Estimates, from a fitted model

ML-estimated elastic constant C11 [GPa]:
Si0.2C0.8 = 672
Al3 Eu1 = 121
cesium tantalate = 160
Ag4 La1 Sb12 (Im3̄, No. 204) = 102
Ti₀.₆Ni₁.₄ = 256
Co1 Nd1 Sn5 = 125
Ca₀.₆₉V₀.₃₁ (Im3̄m, No. 229) = 45.3
Ba1 Nb2 O9 Pb3 (Pm3̄m, No. 221) = 174
Br9 Fe2 Rb3 = 24.1
B2 Cr1 Fe4 Ge1 = 314
O8 Sn1 W2 = 126
As2 Cd1 Mg1 Se10 Yb2 = 70
Zr0.98Hf0.02C0.94 = 465
Pb3 S9 Sb2 Zn1 = 49.2
GeB2Mo5 = 460
Ti0.04V0.96 = 226
P1 S8 Sc2 V1 = 71
Be2 Cl5 Cs1 = 26.7
Ta0.71W0.29 = 327
aluminum monotelluride = 47.8
Dy2 S7 Ti2 = 135
Er1 Nb1 = 130
Si1 Ta1 = 369
Ce₀.₉₁La₀.₀₉O₁.₈₈₅ = 363
Ag0.95Au0.05 = 131
Co1 Si3 Sr2 = 122
hafnium monoxide = 399
Ba3 O12 Ta3 Y1 = 256
Br2 Cs1 Rb1 = 33.0
Br12 K2 Na3 Ni2 Y1 = 30.2
Al1 P1 Se4 = 39.7
Cl2CsK = 37.9